At the ML-r2SCAN meta-GGA level, V solute in Ni at 550 K shows a Gibbs energy of GB segregation of -0.19 eV.
At the ML-r2SCAN meta-GGA level, La solute in Ti at 550 K shows a Gibbs energy of GB segregation of -0.44 eV.
According to ML-r2SCAN meta-GGA, La solute in Ag at 400 K has a Gibbs energy of GB segregation of -1.00 eV.
According to ML-r2SCAN meta-GGA, Mg solute in W at 550 K has a Gibbs energy of GB segregation of -0.78 eV.